Neural-network predictions for known or invented materials (not simulated directly)

an amorphous Hf₂Dy₂O₇/4H-SiC gate stack was studied in ML-r²SCAN with hybrid band edges (remark: a learned potential made the glass; this method failed a lab check; 4f levels left out), where its electron tunneling barrier equals 0.4 eV.
an amorphous Er₀.₉Ta₀.₁O₀.₉₇N₀.₄₂/1L-MoSe₂ gate stack was studied in ML-r²SCAN with hybrid band edges (remark: a learned potential made the glass; this method failed a lab check; 4f levels left out), where its electron tunneling barrier equals 2.4 eV.
Within ML-r²SCAN with hybrid band edges, an amorphous In₂Ti₂O₇/Ge gate stack (remark: a learned potential made the glass; this method failed a lab check) is found to have an electron tunneling barrier of 0.9 eV.
Within ML-r²SCAN with hybrid band edges, an amorphous Ta₂O₅/1L-MoTe₂ gate stack (remark: a learned potential made the glass; this method failed a lab check) is found to have an electron tunneling barrier of 0.5 eV.
an amorphous Nb₀.₈Hf₀.₂O₂.₄/1L-MoSe₂ gate stack was studied in ML-r²SCAN with hybrid band edges (remark: a learned potential made the glass; this method failed a lab check), where its electron tunneling barrier equals 0.1 eV.
Within ML-r²SCAN with hybrid band edges, an amorphous Be₂Ga₂O₅/Si gate stack (remark: a learned potential made the glass; this method failed a lab check) is found to have an electron tunneling barrier of 0.6 eV.
Within ML-r²SCAN with hybrid band edges, amorphous Ru1O1.71N0.19 on GaSb (remark: a learned potential made the glass; this method failed a lab check) is found to have an electron tunneling barrier of 0.7 eV.
amorphous Sc2O3 on In2AsP was studied in ML-r²SCAN with hybrid band edges (remark: a learned potential made the glass; this method failed a lab check), where its electron tunneling barrier equals 2.9 eV.
an amorphous HfO₀.₈N₀.₈/GaN gate stack was studied in ML-r²SCAN with hybrid band edges (remark: a learned potential made the glass; this method failed a lab check), where its electron tunneling barrier equals 0.7 eV.
an amorphous Hf₀.₉In₀.₁O₁.₉₅/InP gate stack was studied in ML-r²SCAN with hybrid band edges (remark: a learned potential made the glass; this method failed a lab check), where its electron tunneling barrier equals 2.2 eV.
amorphous Sm2Mg2O5 on GaN was studied in ML-r²SCAN with hybrid band edges (remark: a learned potential made the glass; this method failed a lab check; 4f levels left out), where its electron tunneling barrier equals 1.2 eV.
an amorphous ErLuO₃/4H-SiC gate stack was studied in ML-r²SCAN with hybrid band edges (remark: a learned potential made the glass; this method failed a lab check; 4f levels left out), where its electron tunneling barrier equals -0.1 eV.
an amorphous ErO₁.₀₉N₀.₂₇/Si gate stack was studied in ML-r²SCAN with hybrid band edges (remark: a learned potential made the glass; this method failed a lab check; 4f levels left out), where its electron tunneling barrier equals 1.3 eV.
Within ML-r²SCAN with hybrid band edges, an amorphous Al₀.₅P₀.₅O₁.₂₂N₀.₅₂/1L-MoSe₂ gate stack (remark: a learned potential made the glass; this method failed a lab check) is found to have an electron tunneling barrier of 2.1 eV.
an amorphous Ti₀.₈Hf₀.₂O₂/1L-MoS₂ gate stack was studied in ML-r²SCAN with hybrid band edges (remark: a learned potential made the glass; this method failed a lab check), where its electron tunneling barrier equals 0.6 eV.
an amorphous Si₀.₇Zr₀.₃O₂/Si gate stack was studied in ML-r²SCAN with hybrid band edges (remark: a learned potential made the glass; this method failed a lab check), where its electron tunneling barrier equals 2.3 eV.
Within ML-r²SCAN with hybrid band edges, an amorphous Al₂Ca₂S₅/InGaAs₂ gate stack (remark: a learned potential made the glass; this method failed a lab check) is found to have an electron tunneling barrier of 2.6 eV.
an amorphous Si₀.₈Er₀.₂O₁.₉/GaN gate stack was studied in ML-r²SCAN with hybrid band edges (remark: a learned potential made the glass; this method failed a lab check; 4f levels left out), where its electron tunneling barrier equals 3.6 eV.
an amorphous Ho₂Ge₂O₇/GaN gate stack was studied in ML-r²SCAN with hybrid band edges (remark: a learned potential made the glass; this method failed a lab check; 4f levels left out), where its electron tunneling barrier equals 1.4 eV.
an amorphous Nd₀.₇Si₀.₃O₁.₆₅/GaN gate stack was studied in ML-r²SCAN with hybrid band edges (remark: a learned potential made the glass; this method failed a lab check; 4f levels left out), where its electron tunneling barrier equals 2.2 eV.
Within ML-r²SCAN with hybrid band edges, an amorphous HfS₂/Ge gate stack (remark: a learned potential made the glass; this method failed a lab check) is found to have an electron tunneling barrier of 1.6 eV.
Within ML-r²SCAN with hybrid band edges, an amorphous Si₀.₈Lu₀.₂O₁.₁₆N₀.₅/4H-SiC gate stack (remark: a learned potential made the glass; this method failed a lab check) is found to have an electron tunneling barrier of 2.0 eV.
Within ML-r²SCAN with hybrid band edges, an amorphous Nb₀.₆Ge₀.₄O₂.₃/GaN gate stack (remark: a learned potential made the glass; this method failed a lab check) is found to have an electron tunneling barrier of 1.1 eV.
an amorphous Si₀.₉Mg₀.₁O₁.₉/InGaAs₂ gate stack was studied in ML-r²SCAN with hybrid band edges (remark: a learned potential made the glass; this method failed a lab check), where its electron tunneling barrier equals 4.5 eV.